Predictions of a model fitted to DFT for materials that may not exist

When CuPd(110) bonded to PbO(001) (litharge structure) is calculated with ML-r2SCAN+rVV10 with HSE06 band edges, the electron barrier is 0.82 eV. We ran ML-r2SCAN+rVV10 with HSE06 band edges on Fm3̄m Pt(111) on top of R3̄m KLaO₂(0001), fit 4 (remark: this method failed a lab check) and found that its electron barrier is 4.39 eV. When GaBSb₂ (space group P4̄m2) is calculated with ML-DD-RSH-CAM with spin-orbit coupling, the predicted band gap is 0.37 eV. When NbSbMoO₆ (space group P4₂/mnm) is calculated with ML-r2SCAN+U, the bulk modulus is 188 GPa. When intermetallic TbRhZn (space group Pnma) is calculated with ML-DFT-r2SCAN, the shear modulus is 32.0 GPa. We ran ML-r2SCAN with HSE06 band edges on a C dopant on a P site in FeP₄ (iron phosphide) (space group P2₁/c) (remark: further charges may be stable) and found that its transition level above valence band (0/-1) is 0.80 eV. We ran ML-r2SCAN+U on Mn2Br3Cl (space group P3m1) and found that its formation energy is -1.35 eV per atom. We ran ML-DFT-HSE06 on NaH3Se2O6 (space group P21/c) and found that its electronic permittivity is 2.71.